Surrogate-model predictions

When the C-Mn pair (C(W)–Mn(W)) in 2H-WSe2 is calculated with estimated hybrid DFT (HSE06), the binding energy (positive if they attract) (C_W(0) + Mn_W(0) → C_W–Mn_W(0)) is 0.46 eV. When the P-Cr pair (P(Ge)–Cr(i)) in zinc-blende SiGe (an ordered alloy) is calculated with estimated hybrid DFT (HSE06), the binding energy (positive if they attract) (between neutral defects) is 0.4 eV. We ran ML-estimated hybrid DFT (HSE06) on the W-W pair (W(Hf)–W(Hf)) in HfO2 (hafnium oxide) in Pca21, No. 29 and found that its binding energy (positive if they attract) (W_Hf(-1) + W_Hf(0) → W_Hf–W_Hf(-1)) is 0.34 eV. When Be on Ti's site next to Na on Sr's site in tetragonal SrTiO3 in I4/mcm is calculated with estimated hybrid DFT (HSE06), the binding energy (positive if they attract) (between neutral defects) is 0.33 eV.